Formula  Symmetry  System  Method  Remark  Result
ZnSi$_{2}$GeN$_{4}$  I$\bar{4}$2m  -  ML-r2SCAN shifted to the HSE06 gap  -  n(E ⊥ c) at 589 nm 2.39
V$_{5}$H$_{5}$NO$_{3}$SCa  P2$_{1}$/c  -  ML-r2SCAN+rVV10  -  density-of-states mass of conduction electrons 7.4 mₑ
Ra$_{3}$BiFeHf$_{3}$O$_{12}$  R3m  -  ML-r2SCAN+U  -  estimated band gap with SOC 2.60 eV
BaCu$_{10}$Sn  Pmmm  -  ML-r²SCAN  -  root-mean-square Fermi velocity 5.72 ×10⁵ m/s
CaPd6Zn4  P-6m2  -  ML-r²SCAN  -  ρ$_{0λ}$ product 16.4 ×10⁻¹⁶ Ω m²
CuNiV$_{4}$O$_{12}$  P$\bar{1}$  at a temperature of 300 K  ML-r2SCAN+U  -  lattice heat diffusivity 1.48 mm²/s
Ba$_{3}$Ca$_{2}$Ge$_{2}$N$_{6}$  C2/c  vacant N site, defect formation energy minimized over growth conditions  ML-r2SCAN with HSE06 band edges  further charges may be stable  formation energy (charge +2, Fermi level at VBM) -1.37 eV
NdPdY  P6$_{3}$mc  -  ML-r²SCAN  -  bulk modulus 60 GPa